Surrogate-model predictions

formula  functional  separation work [J m⁻²]
film of P63mc CdS(10-10) on R-3m BaGeF6(11-20)  ML-r²SCAN+rVV10  0.3
film of P63/mmc Sm(0001) on P63/mcm Ti5Si3(0001)  ML-r²SCAN+rVV10  2.9